A fitted model's guesses for real and hypothetical materials (not first-principles results).

GaSb–In₀.₆₂₅Al₀.₃₇₅P₀.₃₇₅Sb₀.₆₂₅ heterointerface (substrate: CdSe(001)); ML-HSE06 + spin-orbit coupling (remark: this method failed a lab check); conduction band offset Ec(In₀.₆₂₅Al₀.₃₇₅P₀.₃₇₅Sb₀.₆₂₅) − Ec(GaSb): 0.0 eV
In₀.₃₁₂₅Al₀.₅₆₂₅Ga₀.₁₂₅Sb–In₀.₃₇₅Al₀.₅Ga₀.₁₂₅As₀.₅Sb₀.₅ heterointerface (substrate: Zn₀.₁₂₅Cd₀.₈₇₅Se(001)); ML-HSE06 + spin-orbit coupling (remark: this method failed a lab check); conduction band offset Ec(In₀.₃₇₅Al₀.₅Ga₀.₁₂₅As₀.₅Sb₀.₅) − Ec(In₀.₃₁₂₅Al₀.₅₆₂₅Ga₀.₁₂₅Sb): -0.4 eV
InAlAs (75% In)–Ge heterointerface (substrate: GaAs(001)); ML-HSE06 + spin-orbit coupling (remark: this method failed a lab check); conduction band offset Ec(Ge) − Ec(In₀.₇₅Al₀.₂₅As): 0.2 eV
Ge0.9375Sn0.0625/Al0.25Ga0.75As0.375P0.625 on GaAs(001); ML-HSE06 + spin-orbit coupling (remark: this method failed a lab check); conduction band offset Ec(Al₀.₂₅Ga₀.₇₅As₀.₃₇₅P₀.₆₂₅) − Ec(Ge₀.₉₃₇₅Sn₀.₀₆₂₅): 0.1 eV
AlAsSb (75% Sb)–Hg₀.₆₈₇₅Mg₀.₃₁₂₅S₀.₂₅Se₀.₇₅ heterointerface (substrate: CdSe(001)); ML-HSE06 + spin-orbit coupling (remark: this method failed a lab check); conduction band offset Ec(Hg₀.₆₈₇₅Mg₀.₃₁₂₅S₀.₂₅Se₀.₇₅) − Ec(AlAs₀.₂₅Sb₀.₇₅): -1.3 eV
GaAsP (12.5% P)–CdMgS (18.75% Cd) heterointerface (substrate: AlAs(110)); ML-HSE06 + spin-orbit coupling (remark: this method failed a lab check); conduction band offset Ec(Cd₀.₁₈₇₅Mg₀.₈₁₂₅S) − Ec(GaAs₀.₈₇₅P₀.₁₂₅): 0.2 eV
In₀.₃₇₅Al₀.₆₂₅As₀.₅Sb₀.₅–GaAsSb (37.5% Sb) heterointerface (substrate: GaSb(001)); ML-HSE06 + spin-orbit coupling (remark: this method failed a lab check); conduction band offset Ec(GaAs₀.₆₂₅Sb₀.₃₇₅) − Ec(In₀.₃₇₅Al₀.₆₂₅As₀.₅Sb₀.₅): -0.7 eV
GaSb–AlGaSb (31.25% Al) heterointerface (substrate: In₀.₈₇₅Al₀.₁₂₅As(001)); ML-HSE06 + spin-orbit coupling (remark: this method failed a lab check); conduction band offset Ec(Al₀.₃₁₂₅Ga₀.₆₈₇₅Sb) − Ec(GaSb): 0.2 eV
GaAsP (6.25% P)–AlGaAs (25% Al) heterointerface (substrate: Ge(110)); ML-HSE06 + spin-orbit coupling (remark: this method failed a lab check); conduction band offset Ec(Al₀.₂₅Ga₀.₇₅As) − Ec(GaAs₀.₉₃₇₅P₀.₀₆₂₅): 0.2 eV
InAsP (81.25% P)–CdMgS (87.5% Cd) heterointerface (substrate: GaAs(001)); ML-HSE06 + spin-orbit coupling (remark: this method failed a lab check); conduction band offset Ec(Cd₀.₈₇₅Mg₀.₁₂₅S) − Ec(InAs₀.₁₈₇₅P₀.₈₁₂₅): -0.1 eV
In₀.₈₁₂₅Al₀.₁₈₇₅As₀.₅₆₂₅P₀.₄₃₇₅–In₀.₂₅Al₀.₇₅As₀.₃₁₂₅Sb₀.₆₈₇₅ heterointerface (substrate: In₀.₈₇₅Al₀.₁₂₅As(001)); ML-HSE06 + spin-orbit coupling (remark: this method failed a lab check); conduction band offset Ec(In₀.₂₅Al₀.₇₅As₀.₃₁₂₅Sb₀.₆₈₇₅) − Ec(In₀.₈₁₂₅Al₀.₁₈₇₅As₀.₅₆₂₅P₀.₄₃₇₅): 0.9 eV
GaAsSb (81.25% Sb)–CdSSe (43.75% Se) heterointerface (substrate: GaAs₀.₆₈₇₅P₀.₃₁₂₅(110)); ML-HSE06 + spin-orbit coupling (remark: this method failed a lab check); conduction band offset Ec(CdS₀.₅₆₂₅Se₀.₄₃₇₅) − Ec(GaAs₀.₁₈₇₅Sb₀.₈₁₂₅): -0.4 eV
InP–In₀.₅Ga₀.₅As₀.₈₁₂₅P₀.₁₈₇₅ heterointerface (substrate: InP(001)); ML-HSE06 + spin-orbit coupling (remark: this method failed a lab check); conduction band offset Ec(In₀.₅Ga₀.₅As₀.₈₁₂₅P₀.₁₈₇₅) − Ec(InP): -0.2 eV
InP–In₀.₀₆₂₅Al₀.₂₅Ga₀.₆₈₇₅P heterointerface (substrate: In₀.₁₂₅Ga₀.₈₇₅P(001)); ML-HSE06 + spin-orbit coupling (remark: this method failed a lab check); conduction band offset Ec(In₀.₀₆₂₅Al₀.₂₅Ga₀.₆₈₇₅P) − Ec(InP): 0.4 eV
In₀.₁₂₅Al₀.₁₂₅Ga₀.₇₅As₀.₄₃₇₅Sb₀.₅₆₂₅–InAlAs (68.75% In) heterointerface (substrate: GaSb(001)); ML-HSE06 + spin-orbit coupling (remark: this method failed a lab check); conduction band offset Ec(In₀.₆₈₇₅Al₀.₃₁₂₅As) − Ec(In₀.₁₂₅Al₀.₁₂₅Ga₀.₇₅As₀.₄₃₇₅Sb₀.₅₆₂₅): -0.2 eV
GaSb–Zn₀.₁₈₇₅Cd₀.₈₁₂₅S₀.₆₈₇₅Se₀.₃₁₂₅ heterointerface (substrate: Hg₀.₆₂₅Mg₀.₃₇₅Se(110)); ML-HSE06 + spin-orbit coupling (remark: this method failed a lab check); conduction band offset Ec(Zn₀.₁₈₇₅Cd₀.₈₁₂₅S₀.₆₈₇₅Se₀.₃₁₂₅) − Ec(GaSb): -0.7 eV
In0.625Al0.375As0.75Sb0.25/In0.0625Ga0.9375As0.3125Sb0.6875 on GaSb(001); ML-HSE06 + spin-orbit coupling (remark: this method failed a lab check); conduction band offset Ec(In₀.₀₆₂₅Ga₀.₉₃₇₅As₀.₃₁₂₅Sb₀.₆₈₇₅) − Ec(In₀.₆₂₅Al₀.₃₇₅As₀.₇₅Sb₀.₂₅): 0.0 eV
ZnCdSe (50% Zn)–InGaAs (25% In) heterointerface (substrate: InP(001)); ML-HSE06 + spin-orbit coupling (remark: this method failed a lab check); conduction band offset Ec(In₀.₂₅Ga₀.₇₅As) − Ec(Zn₀.₅Cd₀.₅Se): -0.2 eV
AlGaAs (87.5% Al)–AlAsP (18.75% P) heterointerface (substrate: GaP(001)); ML-HSE06 + spin-orbit coupling (remark: this method failed a lab check); conduction band offset Ec(AlAs₀.₈₁₂₅P₀.₁₈₇₅) − Ec(Al₀.₈₇₅Ga₀.₁₂₅As): -0.1 eV
AlGaSb (56.25% Al)–Cd₀.₁₈₇₅Mg₀.₈₁₂₅Se₀.₇₅Te₀.₂₅ heterointerface (substrate: GaSb(001)); ML-HSE06 + spin-orbit coupling (remark: this method failed a lab check); conduction band offset Ec(Cd₀.₁₈₇₅Mg₀.₈₁₂₅Se₀.₇₅Te₀.₂₅) − Ec(Al₀.₅₆₂₅Ga₀.₄₃₇₅Sb): -0.4 eV
In₀.₁₂₅Al₀.₆₂₅Ga₀.₂₅N–AlN heterointerface (substrate: In₀.₃₇₅Al₀.₆₂₅N(101̄0)); ML-HSE06 + spin-orbit coupling (remark: this method failed a lab check); conduction band offset Ec(AlN) − Ec(In₀.₁₂₅Al₀.₆₂₅Ga₀.₂₅N): 0.9 eV
InGaAs (25% In)–GaAsSb (43.75% Sb) heterointerface (substrate: InP(001)); ML-HSE06 + spin-orbit coupling (remark: this method failed a lab check); conduction band offset Ec(GaAs₀.₅₆₂₅Sb₀.₄₃₇₅) − Ec(In₀.₂₅Ga₀.₇₅As): 0.4 eV
In0.25Al0.75P/GaAs on GaAs0.875P0.125(110); ML-HSE06 + spin-orbit coupling (remark: this method failed a lab check); conduction band offset Ec(GaAs) − Ec(In₀.₂₅Al₀.₇₅P): 0.1 eV
InAs–HgZnTe (25% Hg) heterointerface (substrate: InP(001)); ML-HSE06 + spin-orbit coupling (remark: this method failed a lab check); conduction band offset Ec(Hg₀.₂₅Zn₀.₇₅Te) − Ec(InAs): 1.2 eV
In₀.₅₆₂₅Al₀.₄₃₇₅As₀.₃₁₂₅Sb₀.₆₈₇₅–InAlSb (56.25% In) heterointerface (substrate: In₀.₈₇₅Al₀.₁₂₅As(001)); ML-HSE06 + spin-orbit coupling (remark: this method failed a lab check); conduction band offset Ec(In₀.₅₆₂₅Al₀.₄₃₇₅Sb) − Ec(In₀.₅₆₂₅Al₀.₄₃₇₅As₀.₃₁₂₅Sb₀.₆₈₇₅): 0.2 eV
Al0.125Ga0.875As/GaAs0.1875P0.5Sb0.3125 on GaAs(001); ML-HSE06 + spin-orbit coupling (remark: this method failed a lab check); conduction band offset Ec(GaAs₀.₁₈₇₅P₀.₅Sb₀.₃₁₂₅) − Ec(Al₀.₁₂₅Ga₀.₈₇₅As): 0.3 eV
CdS0.1875Se0.8125/Hg0.5Zn0.5Te on ZnTe(001); ML-HSE06 + spin-orbit coupling (remark: this method failed a lab check); conduction band offset Ec(Hg₀.₅Zn₀.₅Te) − Ec(CdS₀.₁₈₇₅Se₀.₈₁₂₅): 0.4 eV
Al₀.₁₂₅Ga₀.₈₇₅As₀.₅₆₂₅Sb₀.₄₃₇₅–In₀.₂₅Al₀.₅₆₂₅Ga₀.₁₈₇₅As₀.₇₅P₀.₂₅ heterointerface (substrate: GaAs(001)); ML-HSE06 + spin-orbit coupling (remark: this method failed a lab check); conduction band offset Ec(In₀.₂₅Al₀.₅₆₂₅Ga₀.₁₈₇₅As₀.₇₅P₀.₂₅) − Ec(Al₀.₁₂₅Ga₀.₈₇₅As₀.₅₆₂₅Sb₀.₄₃₇₅): 0.0 eV
Al₀.₅₆₂₅Ga₀.₄₃₇₅As₀.₄₃₇₅Sb₀.₅₆₂₅–ZnSeTe (25% Te) heterointerface (substrate: InP(110)); ML-HSE06 + spin-orbit coupling (remark: this method failed a lab check); conduction band offset Ec(ZnSe₀.₇₅Te₀.₂₅) − Ec(Al₀.₅₆₂₅Ga₀.₄₃₇₅As₀.₄₃₇₅Sb₀.₅₆₂₅): -0.5 eV
CdMgSe (12.5% Cd)–InAlAs (81.25% In) heterointerface (substrate: InP(001)); ML-HSE06 + spin-orbit coupling (remark: this method failed a lab check); conduction band offset Ec(In₀.₈₁₂₅Al₀.₁₈₇₅As) − Ec(Cd₀.₁₂₅Mg₀.₈₇₅Se): -0.8 eV
Al₀.₇₅Ga₀.₂₅As₀.₉₃₇₅P₀.₀₆₂₅–Ge heterointerface (substrate: GaAs(001)); ML-HSE06 + spin-orbit coupling (remark: this method failed a lab check); conduction band offset Ec(Ge) − Ec(Al₀.₇₅Ga₀.₂₅As₀.₉₃₇₅P₀.₀₆₂₅): -0.1 eV
SiGe (28.125% Ge)–SiGe (43.75% Ge) heterointerface (substrate: Si₀.₄₃₇₅Ge₀.₅₆₂₅(001)); ML-HSE06 + spin-orbit coupling (remark: this method failed a lab check); conduction band offset Ec(Si₀.₅₆₂₅Ge₀.₄₃₇₅) − Ec(Si₀.₇₁₈₇₅Ge₀.₂₈₁₂₅): 0.2 eV